Al3Eu (P6_3/mmc, hexagonal) was studied in ML-r2SCAN, quasi-harmonic to first order, where its direction-averaged linear expansion coefficient α_L(300 K) computed with the r2SCAN functional equals 13.7 ppm/K.
Within ML-r2SCAN, quasi-harmonic to first order, Ti3ScN4 (P1, triclinic) is found to have a direction-averaged linear expansion coefficient α_L(300 K) computed with the r2SCAN functional of 7.2 ppm/K.
Within ML-r2SCAN+rVV10, As2Te (P-3m1, trigonal) is found to have a direction-averaged coefficient of linear thermal expansion (CLTE) at room temperature of 16.6 ppm/K.
Within ML-r2SCAN+U, H2MnGe2O7 (P-42_1m, tetragonal) is found to have a direction-averaged coefficient of linear thermal expansion (CLTE) at room temperature of 6.5 ppm/K.